Estimates, from a fitted model

For each compound: ML-estimated hardness [gigapascals]; ML-estimated elastic modulus [GPa]
MoBZn is 9.9, 300
intermetallic HgAu is 0.58, 40
EuSiN2 is 13.3, 200
ScRh3B0.63C0.37 is 8.7, 240
SrGa0.7Al0.3Ge (strontium gallium aluminum germanide) is 3.46, 80
BAs0.2P0.8 is 25.6, 350
SiFe2S2 is 5.9, 140
Ag4O is 1.30, 73